Estimates, from a fitted model

Columns: ML-estimated E_g [eV]; ML-estimated compression modulus [GPa]; ML-estimated room-temperature thermal conductivity [W/(m K)]; ML-estimated volume per atom [Å³]
Cu₁.₉₁Ni₀.₀₉O: 2.37 115 4.06 12.7
Eu₂ScTaO₇: 3.13 164 2.35 12.9
HgBi₂Se₄: 0.60 43.3 0.62 28
InP₀.₉Sb₀.₁: 1.12 66 14.0 26
Sr3Yb4O9: 4.39 120 2.93 14.8
FeAgW2O8: 2.20 127 2.03 12.2
Be₀.₈Ca₀.₂O (No. 186): 7.91 154 9.8 8.7
Ho₂Se₃: 2.01 60 1.98 27
Sr₇Si₂As₄H₂O₂₂ (No. 14): 5.06 81 1.62 13.6
Si0.17Ge0.83: 0.89 79 18.1 22
NaYbS3: 1.85 42.5 1.72 22
K₂Zn₂S₃: 3.72 35.7 1.76 24
RbSnAsS4: 2.15 17.3 0.85 28
SrPr₂PdO₅: 2.42 132 2.23 14.5
Zn₄P₂I₃: 2.51 34.1 1.54 26
Cs2BaP2S6: 4.11 18.4 0.69 30
CsPbBr₀.₄Cl₂.₆: 2.84 19.3 0.382 35
Er₂W₃H₂Se₁.₇Cr₀.₃O₁₇: 3.33 86 1.86 12.5
GeSb₄Te₆.₉₃O₀.₀₇: 0.38 36.0 0.71 31
InAs0.14Sb0.86: 0.13 49.2 5.6 33
CsY₀.₈Fe₀.₂Te₃O₈: 2.52 42.2 1.26 17.4
Al(NO₃)₃ (No. 173): 5.05 18.7 2.81 13.5
KLi2Sb: 1.49 21.3 2.96 26
Fe2SiO3.98Br0.02: 3.28 140 2.89 10.9